{"formula": "orthorhombic Sr2ZnTiSe5", "sg": "No. 36", "xc": "ML-r²SCAN", "total infrared intensity [km/mol]": 3416}
{"formula": "cubic LiGaRh4Se8", "sg": "No. 216", "xc": "ML-r²SCAN", "total infrared intensity [km/mol]": 835}
{"formula": "tetragonal KLiSmTaO5", "sg": "No. 129", "xc": "ML-r²SCAN", "total infrared intensity [km/mol]": 6294}
{"formula": "monoclinic BaV2O6", "sg": "No. 15", "xc": "ML-r²SCAN", "total infrared intensity [km/mol]": 8069}
{"formula": "monoclinic Mn3Sm2Br8", "sg": "No. 12", "xc": "ML-r²SCAN+U and HSE06", "total infrared intensity [km/mol]": 1494}
{"formula": "Fr3CdCl5", "sg": "I4/mcm", "xc": "ML-r²SCAN+rVV10 and r²SCAN", "total infrared intensity [km/mol]": 775}
{"formula": "triclinic La7YTl8As16", "sg": "No. 1", "xc": "ML-r²SCAN+rVV10 and r²SCAN", "total infrared intensity [km/mol]": 6530}
{"formula": "Ba2ZnSi2O7", "sg": "C2/c", "xc": "ML-r²SCAN", "total infrared intensity [km/mol]": 7501}
{"formula": "rhombohedral LiVTcGeF10", "sg": "No. 146", "xc": "ML-r²SCAN and HSE06", "total infrared intensity [km/mol]": 5191}
{"formula": "tetragonal CaMnMgF6", "sg": "No. 102", "xc": "ML-r²SCAN+U and HSE06", "total infrared intensity [km/mol]": 2403}
{"formula": "monoclinic Hg2YTaO6", "sg": "No. 14", "xc": "ML-r²SCAN", "total infrared intensity [km/mol]": 12027}
{"formula": "LiMn2AlTe4", "sg": "I-42m", "xc": "ML-r²SCAN+rVV10 and PBEsol+U", "total infrared intensity [km/mol]": 1657}
{"formula": "tetragonal Ba5In8Zn4O21", "sg": "No. 87", "xc": "ML-r²SCAN and HSE06", "total infrared intensity [km/mol]": 22425}
{"formula": "rhombohedral Sr6BiTl(BO3)6", "sg": "No. 148", "xc": "ML-r²SCAN", "total infrared intensity [km/mol]": 24770}
{"formula": "Ca4Te3S", "sg": "P2/c", "xc": "ML-r²SCAN+rVV10 and r²SCAN", "total infrared intensity [km/mol]": 2628}
{"formula": "triclinic KY2Ag3TeSe4", "sg": "No. 2", "xc": "ML-r²SCAN", "total infrared intensity [km/mol]": 2365}